Estimated by a model fitted to DFT

Compound; Method; Remark; Work of separation (WoS) [J/m2]
rhombohedral NiS(11-20)/cubic TiIr3(110) interface; estimated r²SCAN+rVV10; -; 2.97
trigonal Ta2C(0001)/cubic KBr(100) interface; estimated r²SCAN+rVV10; this method failed a lab check: work of separation; 0.4
cubic Rh2P(100)/cubic CoSi2(111) interface; estimated r²SCAN+rVV10; -; 4.64
monoclinic Ni3Sn4(001)/cubic LiGa(100) interface; estimated r²SCAN+rVV10; -; 1.62